A fitted model's guesses for materials that may not exist (not calculations).

Formula & Symmetry & System & Method & Result \\
\hline
Au5La6Mn & #71 & - & ML-r2SCAN & colour CIELAB (L*) 82 \\
O7Te2Zn & #14 & at a temperature of 300 K & ML-r2SCAN & heat capacity weighted anharmonic linewidth percent of frequency 1.6 \\
CuF4Fe2O2 & #141 & - & ML-r2SCAN+U & vibrational free energy (50 K) 58 meV/atom \\
Ba5La5Mg2Zn12 & C2/m & - & ML-r2SCAN & states at the Fermi level 0.69 per eV per atom \\
F6HgNiRb2 & #139 & - & ML-r2SCAN shifted to the HSE06 gap & refractive index at 589 nm (across c) 1.6 \\
Cr7Cs7Pd12Se24 & #25 & - & ML-r2SCAN & states at Fermi level 0.29 per eV per atom \\
BaMg5P4 & P-3m1 & - & ML-r2SCAN & birefringence 0.10 \\
BNbRh6 & #187 & - & ML-r2SCAN & sunlight absorbed by an opaque piece 36 % \\